Surrogate-model predictions

ZnS (F-43m), Ge in interstitial configuration with charge +2, zinc-blende
functional: surrogate r2SCAN
rate-limiting migration barrier: 0.84 eV

Si3N4 (P63/m), S migration by the interstitial mechanism, β-phase, charge +2
functional: estimated r2SCAN
migration enthalpy: 0.58 eV

La2O3 (P-3m1), Ni migration by the interstitial mechanism, hexagonal, charge +1
functional: ML-estimated HSE06
diffusion barrier: 0.64 eV

SiC, Ba_C–V_C complex carrying total charge -4, 3C
functional: ML-predicted HSE06
migration barrier: 4.85 eV

GeO2 (P42/mnm), interstitially diffusing I with charge -1, rutile
functional: ML-predicted r2SCAN
kinetic barrier to long-range diffusion: 0.8 eV

SiGe (F-43m), Ni migration by the interstitial mechanism, ordered zinc-blende, charge +2
functional: ML-r2SCAN
migration barrier: 0.62 eV

HfZrO4 (Pc), N migration by the interstitial mechanism, ordered ferroelectric, charge -1
functional: ML-r2SCAN
diffusion barrier: 0.92 eV

ZrO2 (P42/nmc), Mn interstitial in charge state 0, tetragonal
functional: ML-predicted r2SCAN
activation energy for migration: 1.78 eV

monoclinic HfO2, interstitial In atoms in the +3 charge state
functional: surrogate HSE06
migration barrier: 2.35 eV

LiTaO3 (R3c), migration of interstitial zirconium, rhombohedral, charge +2
functional: ML-predicted r2SCAN
long-range migration barrier: 2.25 eV

In2O3 (Ia-3), cobalt migration by the interstitial mechanism, bixbyite, charge +1
functional: ML-r2SCAN
hopping barrier for long-range diffusion: 0.91 eV

wurtzite ZnO, vacancy-mediated B_Zn (V_Zn partner) in the -1 charge state
functional: surrogate r2SCAN
migration barrier: 1.97 eV

litharge-type SnO, interstitial Zr atom carrying total charge +2
functional: ML-predicted r2SCAN
energy barrier for diffusion (excluding formation): 1.07 eV

bulk 2H-WSe2, interstitially diffusing Be carrying total charge +2
functional: surrogate r2SCAN
migration barrier: 0.83 eV

MgO (Fm-3m), As substituting Mg and migrating via a Mg vacancy in charge state -1, rock-salt
functional: ML-r2SCAN
migration barrier: 2.54 eV

ZnSe, mobile interstitial Ge in the +2 charge state, zinc-blende
functional: ML-estimated HSE06
migration barrier: 0.87 eV

α-Al2O3, Fe_i [0]
functional: ML-predicted r2SCAN
migration barrier: 2.04 eV

YF3 (Pnma), +2 state of interstitial Ba, orthorhombic
functional: surrogate r2SCAN
diffusion barrier: 1.67 eV

CdTe (F-43m), Si migration by the vacancy mechanism, zinc-blende, on Cd's site, paired with a vacancy of Cd, charge 0
functional: ML-estimated r2SCAN
hopping barrier for long-range diffusion: 1.9 eV

rhombohedral YOF, diffusing Br interstitials in the -1 charge state
functional: ML-predicted r2SCAN
energy barrier for diffusion (excluding formation): 1.19 eV

GaAs, Te substituting As and migrating via a As vacancy, q = -4, zinc-blende
functional: ML-predicted r2SCAN
energy barrier for diffusion (excluding formation): 3.3 eV

bixbyite Y2O3, P_int in the +5 charge state
functional: estimated r2SCAN
kinetic barrier to long-range diffusion: 2.88 eV

C (Fd-3m), interstitial Ni [+2], diamond-cubic
functional: ML-estimated HSE06
migration barrier: 2.42 eV

fcc Ni, vacancy-mediated F_Ni (V_Ni partner)
functional: ML-predicted r2SCAN
migration barrier: 1.01 eV

BeO (P63mc), Hf migration by the interstitial mechanism, wurtzite, charge +4
functional: ML-predicted HSE06
migration energy: 2.7 eV

GaP (F-43m), Lu(i) carrying total charge +3, zinc-blende
functional: ML-estimated r2SCAN
migration enthalpy: 1.67 eV

TiSi2 (Fddd), vacancy-mediated Bi diffusion, C54, on Si's site, paired with a vacancy of Si
functional: ML-r2SCAN
kinetic barrier to long-range diffusion: 1.53 eV

zinc-blende ZnTe (F-43m), interstitial vanadium diffusion, 2+ charge state
functional: ML-DFT (r2SCAN)
migration barrier: 1.23 eV

AlAs, Sr_Al–V_Al pair with charge -4, zinc-blende
functional: ML-estimated HSE06
migration barrier: 2.3 eV

AlN, Be interstitial [0], wurtzite
functional: estimated r2SCAN
migration barrier: 1.45 eV

Y3Al5O12 (Ia-3d), Sn on interstitial sites carrying total charge +2, garnet
functional: surrogate r2SCAN
migration energy: 1.13 eV

Cu2O (Pn-3m), interstitial W atom, q = +1, cuprite
functional: estimated r2SCAN
diffusion barrier: 0.95 eV